Estimated by a model fitted to DFT

At the surrogate r2SCAN+rVV10 level, a film of tetragonal TiAl(101) on orthorhombic Co2Si(101) shows a work of separation per unit area of 4.6 J/m^2.